Al2GeSe [I-42d] was studied in ML-r²SCAN and r²SCAN+rVV10, where its high-frequency dielectric constant equals 9.2.
an I-42m Cu₂ZnGeS₄(001)/Cmc2₁ BaMgF₄(010) heterostructure, fit 2 was studied in ML-r²SCAN+rVV10 with HSE06 band edges, where its band offset VBM(film) − VBM(substrate) equals 5.23 eV.
Within ML-r²SCAN, CsBaRhF6 [F-43m] is found to have a me* of 2.41 m0.
Within ML-r²SCAN, the (001) face of Y₂HfTaOs₄ [#47] is found to have a WF of 2.80 eV.